Estimates, from a fitted model

# ML-estimated E_g [eV]; ML-estimated formation enthalpy [eV/atom]
Li₂Ti₃O₇ | 3.59, -3.10
H2IrO3 | 1.25, -0.87
Sm₃TeO₇ | 4.12, -3.08
Cd3As0.8P1.2 | 0.28, -0.20
Ga₀.₉₃Sb₁.₀₇Se₀.₁₅ | 0.64, -0.24
Ba₂Ca₀.₀₃Zn₀.₉₇Se₃ | 2.68, -1.86
SrV₀.₁₅Ru₀.₈₅O₃ | 0.41, -2.21
ScAgS2 | 2.07, -1.43
ordered SrBaLu₂O₅ (P2₁/c, no. 14) | 4.83, -3.52
CaZn2AlN3 | 2.67, -0.83
KORb₀.₀₈Tl₀.₉₂ | 1.84, -1.09
CrPSe₄ | 0.99, -0.40
CsLaSiS₄ | 4.03, -1.74
ZnAg₂GeSe₄ | 1.61, -0.39
LiTb₇S₁₁ | 2.56, -2.29
Sn₀.₈₂₄₅Ge₀.₁₄₅₅S₂ | 2.57, -0.48